Machine-learning estimates (not simulated directly)

ML-r2SCAN run on Hf₁₀Mn₅Co₆Te₆ (Cmcm), (021)-oriented surface finished: surface energy = 1.2 J/m2
ML-HSE06 run on Bi2Al4O9 (Pbam), N on O's site (remark: further charges may be stable) finished: transition level above valence band (0/-1) = 1.7 eV
ML-r2SCAN+U run on RbNpVO₆ (P4mm) finished: bulk modulus = 53 GPa
ML-r2SCAN+rVV10 with HSE06 band edges run on monolayer WSi2N4 on Pb(110) (remark: this method failed a lab check) finished: electron barrier = 0.6 eV
ML-r2SCAN run on CaPt2P2 (I4/mmm) (remark: without LO-TO splitting) finished: top optical phonon = 434 cm-1
ML-r2SCAN run on Ge (germanium) (I4₁/amd), dilute limit of La doping finished: heat of solution from its element = -0.2 eV
ML-HSE06 run on SrSnSe₂ (R3̄), (101̄1)-oriented surface, from the bulk band edges finished: ionization energy = 4.5 eV
ML-r2SCAN with HSE06 band edges run on PbUO₄ (lead uranate) (Pbcm), F_O defect, growth conditions most conducive to defect formation (remark: further charges may be stable) finished: formation energy with Fermi level in mid gap = 0.1 eV
ML-r2SCAN run on RhGe₂ (Fm3̄m), (110)-oriented surface finished: work function = 4.7 eV
ML-r2SCAN+U run on Ca₆GaRh₃O₁₂ (R32) finished: shear modulus = 62 GPa
ML-r2SCAN with HSE06 band edges run on Li₂YCuP₂ (C2), Ni_Cu defect (remark: further charges may be stable) finished: transition level above valence band (0/-1) = 0.5 eV
ML-r2SCAN run on Hf₂ZrS₃O₁₅ (P1̄) finished: bulk modulus = 62 GPa
ML-r2SCAN+rVV10 run on amorphous Ti64Nb29Bi7 oxide (remark: a learned potential made the glass) finished: Young's modulus = 101 GPa
ML-PBE0 run on SiO2 (P3221), N on O's site (remark: further charges may be stable) finished: transition level above valence band (0/-1) = 4.3 eV
ML-r2SCAN run on melt-quenched amorphous Hf₂₂Zr₇₈ (remark: a learned potential made the glass; the modulus is about 15% above a fully relaxed glass's) finished: Young's modulus = 67 GPa
ML-r2SCAN with HSE06's shift run on glassy Ta₀.₇₈Sr₀.₂₂O₂.₁₇ (remark: a learned potential made the glass; this method failed a lab check) finished: predicted Tauc gap = 4.8 eV